# A fitted model's guesses for materials that may not exist (not simulated directly)

When CdMn$_{2}$UO$_{6}$ in Ibca is calculated with ML-r2SCAN+U, the shear modulus is 42 GPa.

We ran ML-r2SCAN+rVV10 on 1L-BiOBr contacted by VS$_{2}$ and found that its unrelaxed work of separation is 0.2 J/m².

When Ti$_{2}$Ga deposited on In$_{2}$AsP(110) is calculated with ML-r2SCAN with HSE06 band edges (remark: this method failed a lab check), the electron barrier is -0.1 eV.

We ran an ML model of a dielectric-dependent hybrid + spin-orbit coupling on KTa0.5Nb0.5O3/YLuO3 on SrHf0.75Ti0.25O3(001) (remark: this method failed a lab check) and found that its hole barrier from the first layer into the second is -0.2 eV.

We ran ML-r2SCAN meta-GGA on CsBa5Ti4N11 in P42 and found that its static dielectric constant is 19.

We ran ML-r2SCAN+rVV10 with HSE06 band edges on Ru(0001)/La-ended La$_{2}$SiO$_{5}$(010) and found that its electron barrier is 2.5 eV.

When Pt$_{5}$InSi (111) in P4/mmm is calculated with ML-r2SCAN meta-GGA, the surface energy is 1.7 J/m².

When KCuO$_{2}$(010) on a MnSe(100) substrate is calculated with ML-r2SCAN+rVV10 (remark: this method failed a lab check), the work of separation is 0.2 J/m².

When Ga$_{4}$Fe$_{3}$Co$_{8}$N$_{4}$O in R3m is calculated with ML-r2SCAN meta-GGA, the shear modulus is 92 GPa.

When MgBe$_{5}$Te$_{6}$ (11$\bar{2}$0) in P3m1 is calculated with ML-r2SCAN meta-GGA, the ionization energy is 5.5 eV.

When the (310) surface of RhBi3 in Im-3 is calculated with ML-r2SCAN+rVV10, the surface energy is 1.0 J/m².

When DyCo(CN)$_{6}$·4H$_{2}$O in Cmcm is calculated with ML-r2SCAN+rVV10 (remark: without LO-TO splitting), the highest zone-center phonon is 3707 cm⁻¹.